Estimates, from a fitted model

Table. ML-estimated bulk modulus [GPa].
Ba3Nd6Ta2Al8O29 160
Cd2Mo3Se [P4132] 130
PH4As4O6Br [#191] 21
Er4Ag3Ge4AsO18 120
Nd2Ge2O7 130
SrYbGe4N7 150
intermetallic GaFe5 150
intermetallic TaVMo 230